Crystal; Symmetry; System; Method; Remark; Result
PbSn0.25Zr0.75O3/BaTiO3 heterostructure on a (001) NdScO3 substrate; -; -; an ML model of a dielectric-dependent hybrid with spin–orbit coupling; this method failed a lab check; valence-band edge of PbZr0.75Sn0.25O3 above that of BaTiO3 0.47 eV
Er2ScNi6SnGe2Ru12; P-4m2; -; ML-DFT (r2SCAN); 4f levels left out; predicted VBM–CBM gap 0.00 eV
Ga6Te3S2O4; P41212; -; ML-hybrid DFT (HSE06); -; predicted VBM–CBM gap 1.87 eV
SrAg(SO4)2; P-1; -; ML-hybrid DFT (HSE06); -; predicted VBM–CBM gap 2.05 eV
a-La23.5Si10.2Sc4.2O62; -; -; ML-hybrid DFT (HSE06); a learned potential made the glass; predicted band gap Eg including band-tail states 5.34 eV
NaZrPHO4F; Pnma; -; ML-DFT (r2SCAN); -; static dielectric constant κ 9.4
Ga6RhO12; R-3; -; ML-r2SCAN+rVV10; -; bulk elastic modulus 214 GPa
AgPbVS4; Fdd2; -; ML-DFT (r2SCAN); -; bulk elastic modulus 32.0 GPa
BaLa2O4; I-42d; -; ML-DFT (r2SCAN); without LO-TO splitting; top zone-centre optical mode 463 cm^-1
MnAg3; P4/mmm; -; ML-DFT (r2SCAN); -; G-modulus 33.6 GPa
TiGeRuO6; C2221; -; ML-DFT (r2SCAN); -; E_form -2.05 eV/atom
AgBi3O2(PO4)2; P1; -; ML-DFT (r2SCAN); -; G-modulus 28.8 GPa
Pm-3m NdZn(111) on P63/mmc Ru(0001); -; -; ML-r2SCAN+rVV10; this method failed a lab check; separation work 3.45 J/m^2
V3SbO8F4; Pmn21; -; ML-r2SCAN+rVV10; -; hole effective mass mp* 4.4 m0
a-Si21.3Ta6Y6O66.7; -; -; an ML model of a learned potential; -; mass density ρm 3.67 g/cm³
Sr2SiO4; I-4m2; Si interstitial, under the most favorable growth conditions for the defect; ML-r2SCAN with HSE06 band edges; further charges may be stable; E_form (EF at midgap) 4.50 eV